Estimates, from a fitted model

compound | ML-estimated formation enthalpy per atom [eV/atom]
Hg$_5$In$_3$: -0.06
NaMn$_2$NdSb$_6$O$_{19}$: -2.0
HgH: 0.18
SmS$_4$Al$_8$: -0.78
V$_3$Ag: 0.12
Fe$_{2.68}$Ga$_{0.32}$O$_4$: -1.7
PdBr$_2$O$_6$: -0.12
TlNaS (space group Pnma, orthorhombic): -0.76
Li$_2$B$_2$ (space group Immm, orthorhombic): -0.26
Te3Fe2S2: -0.28
ScBS$_3$ (space group R$\bar{3}$c, rhombohedral): -1.3
Ti$_3$As$_2$: -1.0
Ce$_3$Gd$_2$Si$_8$: -0.75
Li$_{14.778}$Zn$_{1.642}$Si$_4$: -0.25
DyBiO$_3$ (space group Pna2$_1$, orthorhombic): -2.5
Li$_3$AlF$_{4.5}$Cl$_{1.5}$: -3.2
NaTaO6: -1.6
Eu$_{1.8}$Fe$_{0.2}$Sn$_2$O$_7$: -2.7
Cl$_6$Cs$_4$Hg: -1.9
Au$_{7.2}$Cu$_{1.8}$Pd: -0.07
Er$_2$HfAg$_2$F$_{12}$: -3.4
Gd$_3$ICl$_{10}$: -2.2
Co3SO6: -1.4
Rb2ZnGeBr6: -1.4
Zn2O3: -1.3
YbPrZr$_2$O$_7$: -3.8
NbMg$_3$: 0.03
H$_{0.071}$Na$_{0.639}$CoO$_2$: -1.5
NdIO: -3.0
NbCo$_3$: -0.15
Ni0.02W0.98C1.007: -0.20
Nd$_3$C$_2$F$_{11}$: -3.5